Estimated by a model fitted to DFT

wurtzite GaN, nearest-neighbor pair of substitutional W on the Ga sublattice and a Li_Ga substitution by ML-HSE06 → binding energy (positive if they attract) (Li_Ga(-2) + W_Ga(+3) → Li_Ga–W_Ga(+1)) 2.99 eV
monoclinic HfO2 (P21/c), Ca_Hf-C_i pair by ML-HSE06 (remark: shallow levels aren't counted) → position of the +2/-1 level above the VBM 3.37 eV